{"formula": "cubic LaAl₇", "sg": "#225", "xc": "ML-r²SCAN", "electrical resistivity times electron MFP [×10⁻¹⁶ Ω m²]": 9.9}
{"formula": "rhombohedral BaCa₂Ag₂Sn₂", "sg": "#166", "xc": "ML-r²SCAN", "wavelength of the dip in R(λ) [nm]": 436}
{"formula": "tetragonal Pt₅Mo₄Al", "sg": "#123", "xc": "ML-r²SCAN", "magnitude of the spin polarization at the Fermi level [%]": 1.5}
{"formula": "triclinic Sr₇Mo₄WF₄₄", "sg": "#1", "xc": "ML-r²SCAN", "cohesive energy per atom [eV/atom]": 4.75}
{"formula": "CsAmS2", "sg": "R-3m", "xc": "ML-r²SCAN", "mean imaginary part of the interband dielectric function from 800 to 2500 nm": 1.5}
{"formula": "K2ZnNp2Se6", "sg": "C2/m", "xc": "ML-r2SCAN+rVV10", "VB1–VB2 splitting in the spin channel of the VBM [eV]": 0.009}
{"formula": "Ba3In3Al", "sg": "C2/m", "xc": "ML-r²SCAN", "reflectance at a wavelength of 650 nm [%]": 50.3}
{"formula": "triclinic Ce₄Cu₄W₇O₂₉(SO₃)", "sg": "#1", "xc": "ML-r²SCAN", "maximum local magnetic moment [μB]": 0.68}